Learned estimates of DFT results for real and hypothetical materials.

Crystal & Space group & Method & Largest principal plasma frequency [eV] \\
\hline
hexagonal AgYbGe & P$\bar{6}$2m & ML-DFT (r2SCAN) & 3.05 \\
tetragonal Cu$_{4}$MgSe$_{2}$ & P4$_{2}$/mnm & ML-DFT (r2SCAN) & 3.00 \\
rhombohedral Ta$_{3}$MoZn$_{3}$N$_{8}$ & R$\bar{3}$m & ML-DFT (r2SCAN) & 3.05 \\
La2Co6As3 & P-62m & ML-DFT (r2SCAN) & 2.10 \\
Hf3Co4Ru2Sn3 & I4/mmm & ML-DFT (r2SCAN) & 2.11 \\
monoclinic Pd$_{2}$Mg$_{4}$B$_{3}$ & C2/m & ML-DFT (r2SCAN) & 5.44 \\
Zn3Cu2Ni & P4/mmm & ML-DFT (r2SCAN) & 8.03 \\
orthorhombic Ir$_{3}$Ag$_{12}$CoZn$_{4}$Th$_{4}$ & Pnma & ML-DFT (r2SCAN) & 3.04 \\